Machine-learning estimates, not calculations

At the ML-r2SCAN+rVV10 level, I23 Bi12SiO20(110) on R-3c AlF3(10-14) shows a work of separation of 0.9 J/m². According to ML-r2SCAN+rVV10, PtGe (101) [Pnma]/VRh3 (110) [Pm-3m] has a work of separation of 3.86 J/m².